Estimates, from a fitted model

Columns: ML-estimated thermal conductivity [W/(cm K)]; ML-estimated volume modulus [GPa]; ML-estimated mean atomic volume [Å³]
Mo5P1.05In1.95 = 0.12, 186, 16.23
CsYb(TeO₄)₂ = 0.029, 70, 15.49
ordered Al₀.₁₂₅Ga₀.₈₇₅N = 0.29, 200, 11.38
TiPRh = 0.09, 205, 13.66
NaY(MoO₄)₂ = 0.030, 86, 13.12
SrCuSO = 0.024, 68, 17.68
SiSe₅ = 0.014, 13.1, 27.8
YSiP = 0.17, 91, 20.0
Li₂MoSeO₆ = 0.016, 36.9, 12.67
Cd₃As₁.₈P₀.₂ = 0.015, 57, 25.1
MgSrO2 = 0.057, 112, 13.43
holmium gallium oxide (HoGaO₃) = 0.067, 188, 11.61
H₅C₃N₂Li = 0.022, 12.8, 9.31
BaPtS₀.₄Se₂.₆ = 0.009, 39.0, 26.0
Nb₀.₉₂Bi₀.₀₈ intermetallic = 0.11, 166, 18.44
Cs₆KIn₄HgI₂₁ = 0.0030, 10.7, 45.4
Ca₄ErB₃Se₁₀ = 0.010, 39.8, 24.1
POCl = 0.032, 9.6, 22.6
Sm₀.₉₈Sb₀.₈₀₁₉Bi₀.₀₀₈₁Te₁.₂₁ = 0.09, 62, 29.0
I₂MoO = 0.024, 28.1, 26.7
K1.8Rb0.2Te3 = 0.0069, 14.9, 39.0
gadolinium palladium oxide (Gd₂Pd₂O₇) = 0.053, 193, 12.00
NbAgAs4O13 = 0.024, 55, 13.88
neodymium nickel antimonide (NdNiSb) = 0.061, 85, 22.1